Estimates, from a fitted model

For each compound: ML-estimated C13 [GPa]; ML-estimated volume per atom [Å³]; ML-estimated bulk modulus [GPa]; ML-estimated heat of formation [eV/atom]; ML-estimated nanoindentation hardness [HV]
Zn₂SiTe₄: 28.5 29.3 35.5 -0.41 269
HfSb₃: 44.3 25.1 80 -0.44 302
CaCo₂: 59 16.07 92 -0.04 361
Y₂In₃Sb₂P₃: 40.8 26.3 63 -0.72 400
CaHF (P4/nmm): 35.7 13.26 60 -2.45 296
Co₀.₉₅Ir₀.₀₅: 133 11.32 196 0.00 184
SiNiO₃: 92 10.12 141 -2.38 992
MgPdO₃: 105 10.26 169 -1.55 1104
AgNdTe₂: 38.9 29.6 46.1 -1.10 141
Mn₀.₉₈V₀.₀₁Sr₀.₀₁Ru₀.₁C₀.₉O₃: 74 10.50 108 -1.79 362
Li₂DyB₂C: 42.2 11.69 99 -0.47 921
YCo₂B₂V: 97 11.92 179 -0.51 1211
Nb₀.₀₂Hf₀.₉₈B₁.₉₇: 127 9.87 260 -1.12 2086
Sb₃P₂: 28.8 25.2 41.5 -0.03 208
Ba₀.₉₇Ca₀.₀₃ClF: 33.8 23.2 45.1 -3.65 111
CaGd₂ (#194): 17.9 36.4 26.8 -0.05 75
Tm₃Al₂P₃O₁₅: 85 10.89 152 -3.38 917
Ce0.9La0.1: 11.9 33.6 21.4 -0.09 35.2
Mg₀.₀₆₃Zr₀.₀₆₃Al₀.₈₇₄N₀.₉₅C₀.₀₅: 107 10.83 188 -1.55 1704